Estimates, from a fitted model

For each compound: ML-estimated hardness [GPa]; ML-estimated bulk modulus [GPa]; ML-estimated coefficient of thermal conductivity [W/(cm K)]; ML-estimated modulus of rigidity [GPa]; ML-estimated formation enthalpy [eV/at.]
Nb$_4$LiBrO$_{13}$: 6.0 94 0.0164 44.0 -2.32
BeSeTe$_3$·H$_2$Te: 1.59 20.1 0.0155 10.9 -0.14
CuHfKO$_3$: 5.2 84 0.0232 36.3 -2.50
CeSi$_{66}$: 9.1 93 0.369 56 -0.04
Ag$_2$SnZn: 1.44 79 0.462 18.3 -0.04
Y$_2$Se$_3$: 2.75 55 0.0259 25.8 -2.14
CaAgScS3: 2.23 67 0.0140 33.4 -1.73
V$_5$SiAs$_2$: 10.1 170 0.074 96 -0.62
Pd$_3$Rb$_4$I$_{14}$Cl$_6$: 0.71 12.0 0.0064 5.1 -0.75
PdP3: 8.5 115 0.097 57 -0.33
SnAg$_4$Te$_3$: 0.78 40.2 0.00294 12.1 -0.16
VPtMnGe: 4.77 170 0.0412 43.0 -0.42
PbNi$_2$Er$_2$: 4.07 86 0.223 34.6 -0.54
Mn0.16TePb0.84: 0.59 37.6 0.0103 20.5 -0.37
Nd4P2O3: 6.7 99 0.0221 46.3 -2.89
Ga$_{0.9}$Al$_{0.1}$N: 15.8 200 0.320 114 -0.81
HfFe$_2$O$_4$F$_2$: 6.8 132 0.0447 63 -2.66
BaO$_6$: 1.66 24.4 0.0108 10.2 -0.81
orthorhombic Mn$_5$B$_6$ (#65): 18.3 224 0.287 151 -0.42
Rh$_3$YN: 5.1 205 0.159 79 -0.73
Hg$_2$AgGaS$_4$: 1.36 57 0.0063 18.3 -0.41
ScSe$_2$: 2.45 55 0.0259 31.0 -1.54
Ti0.19V0.81C: 35.2 274 0.288 206 -0.63
Ag$_3$HfNa$_{14}$Sb$_3$P$_4$: 2.01 28.6 0.0089 16.3 -0.50
AlSi$_2$AgO$_6$: 11.5 126 0.0281 66 -2.78
K2GeSe3: 1.04 16.5 0.0094 8.2 -1.01
GaClO$_5$: 2.66 30.1 0.0272 20.9 -0.66
Zr2.52Fe2Sn0.48 (P42/mnm): 8.2 132 0.065 57 -0.37
Ca$_{0.931}$Mg$_{1.8549}$Mn$_{0.2061}$Al$_{0.008}$: 2.07 33.6 0.234 20.8 -0.10
hexagonal Cr$_2$Pt (#194): 6.3 218 0.141 100 -0.15
Tb2.3Ca2.7Ge4: 4.16 63 0.061 43.2 -0.84
Ta$_{15}$Rb$_3$Se$_{17}$: 3.15 41.0 0.0210 22.5 -0.87